Q: What does ML-DFT (r2SCAN) give for WPd4 (I4/m)?
A: The intrinsic resistivity at 300 K is 27.3 micro-ohm cm.